Estimates from a network trained on simulations (not simulated directly):

Crystal & Space group & Functional & Wavenumber ν̃ of the most intense IR line [cm^-1] \\
\hline
monoclinic Ca$_{4}$Mg$_{2}$Si$_{3}$O$_{12}$ & C2/c & ML-r2SCAN & 934 \\
Na2Mo2F9 & I4/m & ML-r2SCAN+U and HSE06 & 515 \\
triclinic PbZr$_{7}$O$_{16}$ & P1 & ML-r2SCAN & 353 \\
tetragonal Ca$_{6}$(BP$_{4}$O$_{16}$)(PO$_{4}$) & I$\bar{4}$c2 & ML-r2SCAN & 1066 \\
monoclinic Ba$_{2}$WO$_{3}$F$_{4}$ & Cc & ML-r2SCAN & 674 \\
orthorhombic Al$_{2}$ZrO$_{5}$ & Cmcm & ML-r2SCAN & 533 \\
orthorhombic LaDyO$_{3}$ & Pnma & ML-r2SCAN+U and HSE06 & 290 \\
BaCuCr2O8 & C2/m & ML-r2SCAN+U and HSE06 & 829 \\
monoclinic LaLiSrTe$_{3}$ & P2$_{1}$/m & ML-r2SCAN+rVV10 and r2SCAN & 221 \\
Ca2GeTe4 & Pnma & ML-r2SCAN & 197 \\
tetragonal CaSnV$_{2}$O$_{8}$ & I$\bar{4}$m2 & ML-r2SCAN & 764 \\
TbSc3(BO3)4 & R32 & ML-r2SCAN+U and HSE06 & 1240 \\
monoclinic Li$_{2}$SnUO$_{6}$ & P2$_{1}$/c & ML-r2SCAN & 558 \\
monoclinic AgCrTiS$_{4}$ & Cm & ML-r2SCAN and PBEsol+U & 184 \\
BaSrV2O7 & Pnma & ML-r2SCAN & 743 \\
VGaAgF₆ & P312 & ML-r2SCAN+U and HSE06 & 433 \\
orthorhombic K$_{2}$CoSe$_{2}$ & Ibam & ML-r2SCAN+rVV10 and r2SCAN & 197 \\
triclinic BaMg(SeO$_{4}$)$_{2}$ & P$\bar{1}$ & ML-r2SCAN+U and HSE06 & 860 \\
tetragonal HoNaSe$_{2}$ & I4$_{1}$md & ML-r2SCAN & 138 \\
KBeAs & C2/m & ML-r2SCAN & 553 \\
orthorhombic Ge$_{2}$VO$_{6}$ & Cmmm & ML-r2SCAN+U and HSE06 & 357 \\
monoclinic Sr$_{2}$CoSiO$_{8}$ & P2/m & ML-r2SCAN and HSE06 & 813 \\
trigonal Sc$_{6}$MnSi$_{2}$S$_{14}$ & P3 & ML-r2SCAN and PBEsol+U & 372 \\
trigonal RbInW$_{2}$O$_{8}$ & P$\bar{3}$m1 & ML-r2SCAN & 850 \\